# Approximate values from a learned model for known or invented materials (not calculations)

crystal & space group & case & theory & remark & result \\
\hline
monoclinic cobalt monoaluminide (CoAl) & C2/m & Al_Co–Co_Al double antisite, charge: 0 & ML-r2SCAN & - & swap energy ΔE$_{swap}$ for two nearby atoms 1.23 eV \\
tetragonal As$_{32}$Be$_8$Cd$_7$Ge$_{16}$Mg & I$\bar{4}$ & (100) facet & ML-r2SCAN & - & γ$_{surf}$ 0.75 J/m² \\
monoclinic Mg$_2$Ni$_3$O$_6$ & C2 & - & ML-r2SCAN & - & effective mass of holes 3.4 mₑ \\
orthorhombic Ga$_{17}$La$_2$Ni$_3$Sr$_{16}$ & Amm2 & - & ML-r2SCAN & - & rigidity modulus 22.2 GPa \\
VNi$_3$ on Si(111) & - & - & ML-r2SCAN with HSE06 band edges & this method failed a lab check & barrier height Φ$_{Bn}$ 0.57 eV \\
FeS6F2 & P-1 & (012) surface, from the bulk band edges & ML-r2SCAN+rVV10 & - & IP 5.11 eV \\
Sr3Sc2O6 & Cmcm & - & ML-HSE06 & - & predicted E$_g$ 4.36 eV \\
monoclinic Ba$_2$C$_9$CuInS$_{10}$ & C2/c & - & ML-optB86b-vdW & - & predicted E$_g$ 1.02 eV \\
cubic lutetium sesquioxide & - & vacant oxygen site (VO) & ML-DD-RSH-CAM & further charges may be stable & acceptor level (0/-) above E$_v$ 6.56 eV \\
orthorhombic AlBO$_4$Zn & Pnma & - & ML-r2SCAN & - & bulk modulus B$_0$ 205 GPa \\
amorphous SiO$_2$/HfO$_2$ interface modified by an oxide layer of 75 at.% Zr and 25 at.% Ge on a cation basis & - & - & ML-r2SCAN & a learned potential made the glass; this method failed a lab check; the HfO2 is largely crystalline & threshold voltage shift ΔV$_{th}$ -0.095 V \\
amorphous BaO on 4H-SiC & - & - & ML-r2SCAN with hybrid band edges & a learned potential made the glass; this method failed a lab check & conduction-edge offset (BaO relative to 4H-SiC) -0.56 eV \\
tetragonal HfN$_4$Sm$_2$Sr & I$\bar{4}$2m & vacant nitrogen site (VN) & ML-HSE06 & further charges may be stable; 4f levels left out & acceptor level (0/-) above E$_v$ 2.62 eV \\
amorphous Ti72Si18Al10 oxide & - & - & ML-r2SCAN+rVV10 & a learned potential made the glass & volumetric mass density 3.49 g/cc \\
amorphous Ti70Sn23Al7 oxide & - & - & ML-r2SCAN+rVV10 & a learned potential made the glass & volumetric mass density 4.57 g/cc \\
P-3m1 Co2AlSi2(0001) on Pm-3m CsPbBr3(100) & - & - & ML-r2SCAN+rVV10 & this method failed a lab check & separation work 0.54 J/m² \\